Estimated by a model fitted to DFT

An extra, interstitial lithium atom paired with interstitial manganese in molybdenite (MoS2) (P63/mmc) was studied in ML-estimated HSE06 (remark: shallow levels aren't counted), where its transition level above valence band (+1/0) equals 1.33 eV.

Within surrogate HSE06, Re on Al's site next to Te on N's site in wurtzite AlN (P63mc) is found to have a binding energy (positive if they attract) (Fermi level at mid-gap) of 0.33 eV.